# Predictions of a model fitted to DFT for possibly hypothetical materials (not simulated directly)

- Li3SbO4 in P2/c, N on O's site: ML-r²SCAN with HSE06 band edges (remark: further charges may be stable) (0/1−) acceptor level above the valence band 2.31 eV
- MgK2O2 in Pbcn, native O interstitial (O_{i}): ML-r²SCAN with HSE06 band edges (remark: further charges may be stable) (0/1−) acceptor level above the valence band 2.73 eV
- Mg2CdZn2Te5 in I-4m2, N on Te's site: ML-HSE (remark: further charges may be stable) (0/1−) acceptor level above the valence band 0.12 eV
- ZnMo2O7 in P21, interstitial H: ML-DD-RSH-CAM (remark: further charges may be stable) (0/1−) acceptor level above the valence band 6.28 eV
- Bi3LuO6 in R3, vacant O site (VO): ML-DD-RSH-CAM (remark: further charges may be stable) (0/1−) acceptor level above the valence band 3.41 eV
- In5Ba2P5 in Pnma, C on the P site (CP): ML-r²SCAN+rVV10 with HSE06 band edges (remark: further charges may be stable) (0/1−) acceptor level above the valence band 0.02 eV
- HfCuNaSeS2 in Cmcm, Ni on the Cu site (NiCu): ML-r²SCAN+rVV10 with HSE06 band edges (remark: further charges may be stable) (0/1−) acceptor level above the valence band 1.07 eV
- CsBF4 in Pnma, O on the F site (OF): ML-r²SCAN with HSE06 band edges (remark: further charges may be stable) (0/1−) acceptor level above the valence band 5.31 eV